Estimates from a network trained on simulations for materials that may not exist (not calculations):

Formula & Space group & System & Method & Remark & Result \\
\hline
Fm-3m Au(111) on R-3m Bi2Te2S(0001), fit 2 & - & - & ML-r2SCAN+rVV10 with HSE06 band edges & this method failed a lab check & n-SBH -0.65 eV \\
As$_3$C$_4$Cu$_3$O$_4$ & P2$_1$/c, #14 & - & ML-r2SCAN+rVV10 & - & effective hole mass 2.03 m0 \\
C$_8$H$_8$N$_4$S & P$\bar{1}$, #2 & - & ML-r2SCAN+rVV10 & - & incompressibility 12.8 GPa \\
SbRu2Co & P1 & - & ML-r²SCAN & - & G 70 GPa \\
CoSi$_5$Y$_3$ & C2/c, #15 & - & ML-r²SCAN & - & G 70 GPa \\
amorphous Bi59C20B21 at 2.183 g/cm³ & - & - & ML-r2SCAN+rVV10 & a learned potential made the glass & energy of formation 0.14 eV per atom \\
crystalline ZrC/a-HfSiO$_4$ interface & - & - & ML-r²SCAN & a learned potential made the glass & work of adhesion W$_{ad}$ for rigid separation 1.32 J/m² \\
Ga$_2$SZr$_4$ & Pbam, #55 & - & ML-r2SCAN+D4 & - & G 58 GPa \\
Ac$_2$Ba$_9$N$_6$Np$_8$O$_{25}$ & I4/mmm, #139 & - & ML-r²SCAN & - & effective mass of electrons 7.3 m0 \\
As$_4$BeSi$_2$Zn & I$\bar{4}$, #82 & S-on-As substitution & ML-HSE06 & further charges may be stable & trap level E$_t$ − E$_v$ (−/0) 1.62 eV \\
Fm-3m TiN(100) on I-42d CuPN2(101) & - & - & ML-r2SCAN+rVV10 with HSE06 band edges & this method failed a lab check & n-SBH 1.96 eV \\
CaCuO$_2$ & P4/mmm, #123 & - & ML-PBEsol+U & without LO-TO splitting & highest phonon wavenumber at q = 0 (without LO–TO splitting) 556 cm-1 \\
SbZn & Pbca, #61 & As-on-Sb substitution, growth conditions giving the lowest defect formation energy & ML-r2SCAN with HSE06 band edges & further charges may be stable & energy of defect formation with the Fermi level at the gap centre 0.16 eV \\
Li3Pb2PaS6 & C2/m & - & ML-r2SCAN+rVV10 & - & estimated band-gap energy 1.61 eV \\
FeNa$_2$O$_4$ & Fd$\bar{3}$m, #227 & - & ML-r2SCAN+U and HSE06 & - & static dielectric constant κ 7.1 \\
Cu$_8$Sb$_9$Zn$_{12}$Zr$_3$ & Imma, #74 & - & ML-r²SCAN & - & formation energy from the elements -0.14 eV per atom \\